These calculated values have been blurred a little, so none is exact.

Density functional theory with approximate DFT-HSE06 puts the metastable trap depth Ec − Et (3+/2+) for C on O's site next to Ga on Hf's site in HfZrO4 (Pc, an ordered alloy) at about 2.44 eV.
If approximate DFT-HSE06 is used for Sc on Hf's site next to Ta on Hf's site in HfO2 (Pca21) (remark: some electrons of Sc_Hf–Ta_Hf(-6) may be the host's own; Sc_Hf–Ta_Hf(-6) may not be converged), the resulting metastable trap depth Ec − Et (6-/7-) is 0.06 eV.
Within approximate DFT-HSE06, the metastable trap depth Ec − Et (2+/+) for V(O)–Ga(Al) in theta-Al2O3 (remark: Ga_Al–v_O(+2) has rearranged away from the named sites) comes to 2.9 eV.
Density functional theory with approximate DFT-HSE06 puts the metastable trap depth Ec − Et (0/-) for Y(Hf)–F(O) in HfZrO4 (Pc, compositionally ordered alloy) at about 0.3 eV.
In the approximate DFT-HSE06 description of As(Te)–Ag(Cd) in zincblende CdTe (F-43m) (remark: a lower state of Ag_Cd–As_Te(+1) may be missing), the metastable trap depth Ec − Et (2+/+) is about 1.0 eV.
Within approximate DFT-HSE06, the metastable trap depth Ec − Et (-/2-) for H(i)–La(Zr) in HfZrO4 (Pc, compositionally ordered alloy) comes to 3.38 eV.
The value we adopt for the approximate DFT-HSE06 metastable trap depth Ec − Et (5-/6-) of V(O)–V(Hf) in HfZrO4 (Pc, compositionally ordered alloy) (remark: v_Hf–v_O(-6) may not be converged) is about 0.12 eV.
Property: metastable trap depth Ec − Et (+/0); system: Sn(Si)–C(O) in α-quartz SiO2; approximate DFT-HSE06 value: about 5.0 eV.
Going by approximate DFT-HSE06, the metastable trap depth Ec − Et (+/0) for Ge on Al's site next to Ge on Al's site in alpha-Al2O3 (R-3c) should be about 3.64 eV.
